Estimates, from a fitted model

Each compound, then its ML-estimated isotropic shear modulus [GPa]
EuO₂, 60
O6SWZn, 27
MnBPd₂, 52
LiCoH₂C₃O₇, 22
Ba3InP4FeO12, 32
ordered Al₀.₅In₀.₅Se, 19
Fe1.33Cr0.67O3, 77
Tm2Cr2Si2C, 80